ML estimates for materials that may not exist

## Na4ThW4O16 (I41/a)
ML-r²SCAN results
E_form: -2.59 eV atom⁻¹

## Ti3Ni8Pt (P21)
ML-r²SCAN results
Drude plasma frequency: 2.15 eV

## C13H9BrF3N(100) (P21/m), from the bulk band edges
ML-HSE results
ionisation energy: 6.10 eV

## SrBaBi4 (P2/m)
ML-r2SCAN+rVV10 results
Drude plasma frequency: 2.34 eV

## AlSiTe(30-32) (P-62m)
ML-RPBE results
RPBE adsorption energy of H: -0.19 eV

## Tm5Lu35Ti3Ge21O8 (I4/mmm)
ML-r²SCAN results
shear elastic modulus: 66 GPa

## Ba2RaCdCo2O6 (Pnma)
ML-HSE results
estimated E_gap: 2.82 eV

## P63/mmc Sc2O2S(0001) on P42/mnm MgSb2O6(001), fit 2
ML-r2SCAN+rVV10 results
remark: this method failed a lab check
interfacial work of separation: 1.71 J/m^2

## glassy Sn0.63In0.24Si0.13Ox
ML-r2SCAN+rVV10 results
remark: a learned potential made the glass
elastic modulus: 114 GPa

## interface between NbAu2 and CdZnTe2(001)
ML-r²SCAN results
interface energy per unit area: 1.04 J/m^2

## GaAs1−xSbx (x = 0.625)–Al0.5625Ga0.4375As0.4375Sb0.5625 heterointerface on a (001) InP substrate
ML-HSE06+SOC results
remark: this method failed a lab check
electron barrier from GaAs0.375Sb0.625 into Al0.5625Ga0.4375As0.4375Sb0.5625: 0.47 eV

## LiTa2ZnSiAgO9 (P-1)
ML-r2SCAN0 results
ε_s: 16.7

## Hf4CoSi(100) (P4/mcc)
ML-r²SCAN results
WF: 3.94 eV

## glassy Se0.55Te0.27As0.12Ge0.06
ML-r2SCAN+rVV10 results
remark: a learned potential made the glass
elastic modulus: 15.5 GPa

## GaSb–In0.5Al0.5As0.5625Sb0.4375 heterointerface on a (001) InP substrate
ML-HSE06+SOC results
remark: this method failed a lab check
hole barrier from GaSb into In0.5Al0.5As0.5625Sb0.4375: 0.59 eV

## film of TiSi2(111) [Fddd] on ZrS3(001)
ML-r2SCAN+rVV10 with HSE06 band edges results
remark: this method failed a lab check
electron barrier height: 0.24 eV

## glassy zirconium silicon yttrium oxynitride (Zr0.51Si0.36Y0.13O0.774N0.774)
ML-r2SCAN+rVV10 results
remark: a learned potential made the glass
formation energy E_f: -2.43 eV atom⁻¹

## Ba3CaN2F2 (Cm)
ML-r²SCAN results
remark: without LO-TO splitting
ω_max(Γ): 430 cm^-1

## ScFe6Mg6(103) (Immm)
ML-r²SCAN results
surface energy σ: 1.39 J/m^2

## body-centered cubic V, isolated Cr impurity
ML-r²SCAN results
E_sol relative to the pure solute element: -0.02 eV

## amorphous SiO2/HfO2 with an oxide layer of 75% Po and 25% Ga
ML-r²SCAN results
remark: a learned potential made the glass; this method failed a lab check; the HfO2 is largely crystalline
threshold voltage shift ΔV_th: -0.720 V

## Y2PtAs2 (R-3m)
ML-r²SCAN results
estimated E_gap: 0.00 eV

## β-AlIn0.25Ga0.75O3/β-Ga2O3 on β-Al0.75In0.25GaO3(001)
an ML model of a dielectric-dependent hybrid+SOC results
remark: this method failed a lab check
hole barrier from β-AlIn0.25Ga0.75O3 into β-Ga2O3: -0.13 eV

## Zr8CoIrRu(10-14) (R-3m)
ML-r²SCAN results
r2SCAN E_ad(CO): -3.34 eV